Estimates, from a fitted model

Columns: ML-estimated volume per atom [Å³]; ML-estimated bulk modulus [GPa]
CaAlSbS5 = 23 34
Na2Gd2Ho4Nb2O15 = 13.1 130
CsLiC2S2O4F6 = 16.2 12
WGe5H5S4BrN = 18.6 21
NdPtCN = 15.4 160
Yb3ClO4 (Cmcm) = 15.1 100
Rb2.94K0.06InP2O8 = 15.3 50
H2C2N3F = 10.4 11
ClH5PO3F = 12.1 11
CaZrGe2O7 = 13.1 130
EuH5S2O8 = 10.8 34
Bi6Br3O7F (Pnma) = 18.8 53
YScGeO5 = 13.0 130
Tl2ZnCu3As3O12F = 13.8 64
K4NaReO6 = 16.0 44
Sr5Hf3F22 (P21212) = 13.4 64
Al3CuSnS7 = 19.3 68
K2PdC4S4O4 (P21/c) = 20 13
CaH8NaO7 = 9.2 28
NaCaAs = 25 41
Nd2B3Cl (P63/mmc) = 16.4 100
PbMg0.53Nb0.47O3 = 13.0 110
AgH8C6IP2 (P-1) = 13.3 11
Cu5Li2O14Sn4 = 11.1 130
CoH4C4TeO6F3 = 12.5 17
Cs3TlH6 = 24 11
La6MgSc7Co2Ge4 (P4/mbm) = 25 60
BaYF5 = 14.7 68
Li2V12Sr9O40 (P-1) = 14.0 64
CaH26C12S8Br2N6 = 12.2 13
Sr3SeS2 (P-3m1) = 28 52
Ti2Cu9Sc6O22 = 11.0 150